Estimates, from a fitted model

Columns: ML-estimated band gap energy [eV]; ML-estimated Debye temperature [K]; ML-estimated static permittivity; ML-estimated high-frequency dielectric constant
Zn0.99Ga0.01O | 3.30 426 8 3.7
Zn<sub>3</sub>PtBr<sub>4</sub>Cl<sub>6</sub> | 2.17 159 5.4 3.6
CaMnSn<sub>0.8</sub>Si<sub>0.2</sub> | 0.45 285 22 18
CuO<sub>3</sub> | 1.74 329 7.5 6.4
BaV2Se0.85Ge0.15O8 (Pnma) | 2.30 325 13 4.1
La<sub>0.64</sub>Bi<sub>1.36</sub>S<sub>3</sub> | 1.08 228 54 11
Rh<sub>4</sub>ICl<sub>3</sub>O<sub>4</sub> | 1.39 225 8.0 6.6
CsMg2Nb3O10 | 3.74 412 25 3.8